Rough figures, taken from calculations and perturbed at random

## 4H-SiC, Si-site As paired with interstitial F
approximate HSE06 results
binding energy of the complex for (As_Si–F_i)^+2 from As_Si^+1 + F_i^+1 (positive if bound): -0.07 eV

## CaF2 (Fm-3m, No. 225), Ca-site Na paired with a native F interstitial
approximate HSE06 results
binding energy of the complex for (Na_Ca–F_i)^-2 from Na_Ca^-1 + F_i^-1 (positive if bound): -0.21 eV

## Si-I, B on a lattice site paired with B on a lattice site
approximate HSE06 results
binding energy of the complex for (B_Si–B_Si)^0 from B_Si^-1 + B_Si^-1 + 2 h⁺ (positive if bound): -0.62 eV

## quartz (SiO2) (P3221, No. 154), O-site C paired with Si-site Sn
approximate HSE06 results
remark: C_O–Sn_Si(-2) has rearranged away from the named sites
binding energy of the complex for (C_O–Sn_Si)^-2 from C_O^-2 + Sn_Si^0 (positive if bound): 1.46 eV